crystal & symmetry & functional & shear modulus [GPa] \\
\hline
Sr2SnPo3 & Immm, no. 71 & ML-r²SCAN+rVV10 & 20 \\